Neural-network predictions for materials that may not exist (not first-principles results)

sodium in aluminum at 800 K by ML-r²SCAN → free energy of segregation to grain boundaries -0.76 eV
amorphous Si56Al19Ca18Na7 oxide by ML-r²SCAN+rVV10 (remark: a learned potential made the glass) → formation energy -3.08 eV/atom
CdSiTe₂ in P4₁2₁2, no. 92 by ML-r²SCAN and r²SCAN+rVV10 → static dielectric constant 11.9
HoGa31O48 in P1 by ML-r²SCAN → static dielectric constant 13.7
amorphous Sb21In8Te71 by ML-r²SCAN+rVV10 (remark: a learned potential made the glass) → Young's modulus 21.4 GPa
tetragonal Ti₅Si₄(101)/NaCl-type sodium iodide (100) interface by ML-r²SCAN+rVV10 (remark: this method failed a lab check) → work of separation 0.61 J/m²
2L-Mn₂S₅ (SG 15) by ML-r²SCAN+rVV10 (remark: this method failed a lab check) → work of separation 0.394 J/m²
CoGaMnTi (210) in F4̄3m, no. 216 by ML-r²SCAN → adsorption energy of CO by r2SCAN -2.34 eV
HgCdSe (Hg content 68.75%)–In₀.₅₆₂₅Ga₀.₄₃₇₅As₀.₃₇₅Sb₀.₆₂₅ heterointerface, strained to InAs (001) by ML-HSE06 + spin-orbit coupling (remark: this method failed a lab check) → hole barrier from the first layer into the second -0.71 eV
InGaSb (In content 31.25%)–In₀.₅Al₀.₅As₀.₅₆₂₅Sb₀.₄₃₇₅ heterointerface, strained to ZnTe (110) by ML-HSE06 + spin-orbit coupling (remark: this method failed a lab check) → hole barrier from the first layer into the second 0.68 eV
Ge₂IrO₄ (100) in P4₂/mbc, no. 135 by ML-r²SCAN+rVV10 → surface energy 0.56 J/m²
amorphous B₀.₀₄C₀.₉₃N₀.₀₃ (ρ = 3.338 g/cm³) by ML-r²SCAN+rVV10 (remark: a learned potential made the glass) → Young's modulus 723 GPa